Machine-learning estimates, not calculations

- film of InNbO4(010) on CaGe2O5(010): estimated r²SCAN+rVV10 work per unit area to separate the interface into two free surfaces 1.12 J/m²
- Pm-3m NdZn(100) on P63mc GaN(10-10): estimated r²SCAN+rVV10 (remark: this method failed a lab check: work of separation) work per unit area to separate the interface into two free surfaces 2.45 J/m²
- Pm-3m PrHg(100) on Fm-3m Xe(111): estimated r²SCAN+rVV10 (remark: this method failed a lab check: work of separation) work per unit area to separate the interface into two free surfaces 0.38 J/m²
- film of K2SnCl6(110) on Mg2Sn(110): estimated r²SCAN+rVV10 work per unit area to separate the interface into two free surfaces 1.12 J/m²
- film of Nb(110) on LaS(100): estimated r²SCAN+rVV10 work per unit area to separate the interface into two free surfaces 1.86 J/m²
- film of PdTe2(0001) on LaPb3(111): estimated r²SCAN+rVV10 work per unit area to separate the interface into two free surfaces 1.11 J/m²
- film of HoMg(100) on SrSn(010): estimated r²SCAN+rVV10 work per unit area to separate the interface into two free surfaces 1.12 J/m²
- film of FeAl6(001) on PbTi3O7(001): estimated r²SCAN+rVV10 (remark: this method failed a lab check: work of separation) work per unit area to separate the interface into two free surfaces 1.86 J/m²